ML-HSE06 with spin–orbit coupling predicts that the InGaP (In fraction 0.9375)/Al0.5625Ga0.4375As0.375Sb0.625 heterojunction, pseudomorphic on GaAs(001) (remark: this method failed a lab check) has a CBO (Al0.5625Ga0.4375As0.375Sb0.625 − In0.9375Ga0.0625P) of 0.36 eV. ML-HSE06 with spin–orbit coupling predicts that the MgSe/Zn0.4375Cd0.3125Mg0.25S0.1875Se0.8125 heterojunction, pseudomorphic on InP(001) (remark: this method failed a lab check) has a CBO (Zn0.4375Cd0.3125Mg0.25S0.1875Se0.8125 − MgSe) of -0.69 eV. ML-HSE06 with spin–orbit coupling predicts that the SiGe (Ge fraction 0.03125)/ZnCdS (Zn fraction 0.4375) heterojunction, pseudomorphic on Ge(110) (remark: this method failed a lab check) has a CBO (Zn0.4375Cd0.5625S − Si0.96875Ge0.03125) of -0.08 eV. ML-HSE06 with spin–orbit coupling gives the ZnSSe (Se fraction 0.875)/ZnSeTe (Te fraction 0.125) heterojunction, pseudomorphic on ZnSe(001) (remark: this method failed a lab check) a CBO (ZnSe0.875Te0.125 − ZnS0.125Se0.875) of 0.01 eV. ML-HSE06 with spin–orbit coupling predicts that Si0.25Ge0.75/Si0.0625Ge0.84375Sn0.09375 on Si(001) (remark: this method failed a lab check) has a CBO (Si0.0625Ge0.84375Sn0.09375 − Si0.25Ge0.75) of 0.00 eV. ML-HSE06 with spin–orbit coupling gives In0.875Al0.125As0.1875P0.8125/GaAs0.1875Sb0.8125 on InP(110) (remark: this method failed a lab check) a CBO (GaAs0.1875Sb0.8125 − In0.875Al0.125As0.1875P0.8125) of 0.31 eV. ML-HSE06 with spin–orbit coupling gives the AlGaAs (Al fraction 0.9375)/Al0.25Ga0.75As0.625Sb0.375 heterojunction, pseudomorphic on GaAs(110) (remark: this method failed a lab check) a CBO (Al0.25Ga0.75As0.625Sb0.375 − Al0.9375Ga0.0625As) of 0.10 eV. ML-HSE06 with spin–orbit coupling predicts that In0.125Al0.25Ga0.625As/In0.6875Al0.25Ga0.0625As0.4375P0.5625 on GaAs(001) (remark: this method failed a lab check) has a CBO (In0.6875Al0.25Ga0.0625As0.4375P0.5625 − In0.125Al0.25Ga0.625As) of -0.09 eV.